Properties predicted by machine learning for possibly hypothetical materials (not first-principles results):

[ML-HSE06 on a learned potential's paths] tetragonal Cd₄SSeTe₂ (I4̄2m), migration of the Te interstitial, ion charge: 2, path: the easiest: migration barrier = 0.30 eV
[ML-r2SCAN+rVV10 on a learned potential's paths] KSbS3 (Pnma), K migration by the interstitial mechanism, charge: 3, path: the easiest: migration barrier = 0.21 eV
[ML-r2SCAN on a learned potential's paths] hexagonal AuSb (P6₃/mmc), Au vacancy hopping, path: the easiest: migration barrier = 0.50 eV
[ML-r2SCAN on a learned potential's paths] hexagonal MoPd₃ (P6₃/mmc), Pd vacancy hopping, path: the easiest: migration barrier = 1.21 eV
[ML-r2SCAN on a learned potential's paths] monoclinic BaLiPb₁₁ (C2/m), migration of the Pb interstitial, path: the easiest: migration barrier = 0.10 eV
[ML-r2SCAN on a learned potential's paths] Ru3PdN (Pm-3m), N migration by the interstitial mechanism, path: the easiest: migration barrier = 1.73 eV
[ML-r2SCAN+rVV10 on a learned potential's paths] HgZnTe2 (P-4m2), Te migration by the interstitial mechanism, path: the easiest: migration barrier = 0.13 eV
[ML-HSE06 on a learned potential's paths] trigonal BaO₆TiW (P3̄1c), O vacancy hopping, ion charge: -2, path: the easiest: migration barrier = 0.98 eV
[ML-r2SCAN on a learned potential's paths] trigonal CHf₂ (P3̄m1), Hf vacancy hopping, path: the easiest: migration barrier = 2.49 eV
[ML-HSE06 on a learned potential's paths] tetragonal Cr₂NaO₈Th (I4̄m2), Na vacancy hopping, ion charge: 1, path: the easiest: migration barrier = 1.25 eV
[ML-r2SCAN on a learned potential's paths] Ga7InAs8 (F-43m), In migration by the interstitial mechanism, charge: 3, path: the easiest: migration barrier = 0.82 eV
[ML-HSE06 on a learned potential's paths] Ca2Al6O11 (Pnnm), Ca migration by the vacancy mechanism, charge: 2, path: the easiest: migration barrier = 1.54 eV
[ML-r2SCAN on a learned potential's paths] Sr5Ta4O15 (P-3c1), Sr migration by the vacancy mechanism, charge: 2, path: the easiest: migration barrier = 0.69 eV
[ML-HSE06 on a learned potential's paths] monoclinic nickel diarsenide (NiAs₂) (C2/c), Ni vacancy hopping, path: the easiest: migration barrier = 1.81 eV
[ML-r2SCAN on a learned potential's paths] orthorhombic Au₂Ca₆O₁₅Ti₃ (Fdd2), O vacancy hopping, ion charge: -2, path: the easiest: migration barrier = 0.81 eV
[ML-r2SCAN on a learned potential's paths] CuAs (C2/m), Cu migration by the vacancy mechanism, path: the easiest: migration barrier = 0.75 eV
[ML-HSE06 on a learned potential's paths] Ca3ZrO5 (I4/mcm), Ca migration by the vacancy mechanism, charge: 1, path: the easiest: migration barrier = 0.91 eV
[ML-r2SCAN on a learned potential's paths] tetragonal Hf₅Ni₃ (I4/mcm), Hf vacancy hopping, path: the easiest: migration barrier = 0.67 eV
[ML-r2SCAN+rVV10 on a learned potential's paths] HfS2 (P-3m1), S migration by the vacancy mechanism, charge: -2, path: the easiest: migration barrier = 1.74 eV
[ML-HSE06 on a learned potential's paths] monoclinic FKSe₂Th (P2₁/m), F vacancy hopping, ion charge: -1, path: the easiest: migration barrier = 0.89 eV
[ML-r2SCAN on a learned potential's paths] TmSc4Sn3Ge4 (R-3m), Tm migration by the vacancy mechanism, path: the easiest: migration barrier = 2.38 eV
[ML-HSE06 on a learned potential's paths] hexagonal Ag₂Be₁₁S₁₂SeZn₂ (P6₂22), S vacancy hopping, ion charge: -2, path: the easiest: migration barrier = 1.57 eV
[ML-r2SCAN on a learned potential's paths] Hf36Ti3Al12N29 (R3), N migration by the vacancy mechanism, path: the easiest: migration barrier = 2.95 eV
[ML-r2SCAN on a learned potential's paths] Ga7YN8 (I4/mmm), Ga migration by the vacancy mechanism, charge: 3, path: the easiest: migration barrier = 1.40 eV